Machine-learning estimates, not calculations

hexagonal NbN(101̄1)/tetragonal NbAs(103) stack by ML-predicted r2SCAN+rVV10 => work of separation W_sep 2.9 J/m2
cubic Ni(110)/orthorhombic Gd₃GaO₆(110) stack by ML-predicted r2SCAN+rVV10 (remark: this method failed a lab check: work of separation) => work of separation W_sep 1.6 J/m2